Estimated by a model fitted to DFT

Compound, Space group, Case, Method, Result
cuprite Cu2O, -, interstitial N atom in charge state +1, ML-predicted r2SCAN, energy barrier for diffusion (excluding formation) 0.99 eV
monoclinic HfO2, -, Na at an interstitial site adjacent to the Y_Hf substitutional defect, surrogate HSE06, stabilization energy of the pair in Y_Hf(-1) + Na_i(-1) → Y_Hf–Na_i(-2) 0.02 eV
zinc-blende GaSb, F-43m, O on Sb's site next to Si on Sb's site, ML-HSE06, E_B (neutral) 0.64 eV
bixbyite Y2O3, -, Mg_Y-P_Y pair, ML-predicted HSE06, binding energy (positive if they attract) (Mg_Y(-1) + P_Y(0) → Mg_Y–P_Y(-1)) 0.36 eV
SrTiO3, I4/mcm, "As in interstitial configuration [-1], tetragonal", estimated HSE06, migration barrier 1.03 eV
bixbyite In2O3, -, nearest-neighbor pair of W on the In site and Fe substituting for In, surrogate HSE06, binding energy of the neutral pair 1.53 eV
Ga2O3, C2/m, "As_i(+1), β-phase", estimated r2SCAN, migration barrier 0.6 eV
ZnTe, F-43m, "As migration by the vacancy mechanism, zinc-blende, on Te's site, paired with a vacancy of Te, charge -1", estimated r2SCAN, migration barrier 2.01 eV